Estimates, from a fitted model

ML-estimated band-gap energy [eV]:
Cu2HgSnTe3S: 0.53
Cs<sub>2</sub>W<sub>3</sub>Se<sub>3</sub>O<sub>16</sub>: 3.6
BaTiN2: 1.6
LiGa<sub>0.95</sub>In<sub>0.05</sub>Se<sub>2</sub>: 3.2
Tl1.95Rb0.05HgSiSe4: 1.6
BiSCl<sub>0.67</sub>I<sub>0.33</sub>: 1.7
CuHf<sub>1.49</sub>Pt<sub>0.51</sub>S<sub>4</sub>: 1.0
YAlZn<sub>2</sub>Te<sub>5</sub>: 1.3
Mo<sub>0.94</sub>W<sub>0.06</sub>O<sub>2</sub>: 1.1
Ga<sub>2</sub>Cu<sub>3</sub>S<sub>6</sub>O<sub>18</sub>: 3.0
MnCoP<sub>3</sub>O<sub>8</sub>: 3.9
Ba<sub>1.1</sub>Mg<sub>0.9</sub>ZnWO<sub>6</sub>: 3.6
C7H4O2: 2.9
Ca3AlSe4Br: 3.5
KNa<sub>2</sub>SbMo<sub>2</sub>Se<sub>7</sub>: 1.5
cubic Sr<sub>0.95</sub>Ti<sub>0.9</sub>Cu<sub>0.1</sub>O<sub>3</sub> (Pm-3m, no. 221): 2.8
Cu<sub>1.8525</sub>Rb<sub>0.0975</sub>Zn<sub>1.1</sub>Sn<sub>0.96</sub>Se<sub>4</sub>: 1.1
MnAsS: 1.2
SrMg<sub>2</sub>V<sub>2</sub>O<sub>8</sub>: 3.3
Ni<sub>0.9</sub>Fe<sub>0.1</sub>O: 3.7
Al<sub>2</sub>Se<sub>1.41</sub>Te<sub>1.59</sub>: 2.6
SrGa<sub>10</sub>O<sub>15</sub>: 4.7
RbInTe2: 1.9
CuBiSe<sub>0.84</sub>S<sub>0.16</sub>O: 0.8